Estimates, from a fitted model

# ML-estimated E_g [eV]; ML-estimated Debye characteristic temperature [K]
Nd0.5Pr1.5Se2O (space group P4/nmm): 1.76 248
Sn₀.₉₉Zr₀.₀₁Cl₂: 3.81 167
Sn₂SbSe₀.₇S₁.₃I₃: 1.56 145
Cs₃P₉(SO₈)₄: 6.82 285
W0.4Mo0.6Se2 (space group P63/mmc): 1.55 245
CuGa₀.₂₈Al₀.₇₂O₂: 3.08 566
LaV₂Bi₃O₁₁: 2.58 293
MoO5Sn2: 2.28 270
Pb₀.₉Ba₀.₁Se: 0.42 173
Zn₀.₉Ga₀.₁As₀.₁O₀.₉: 2.53 413
Ca₂Li₀.₀₁Cd₀.₉₉Si₂O₇: 5.65 474
In₁.₉Al₀.₁Te₃: 1.08 157
Tl1.85Zn0.66Cd0.44Mn0.96P0.04S4.1: 1.81 188
RbPr0.1Sm0.9Te2 (space group R-3m): 2.10 170
ScN₀.₉₅O₀.₀₅: 1.31 840
CoIrMoO₆ (space group P4₂nm): 0.98 415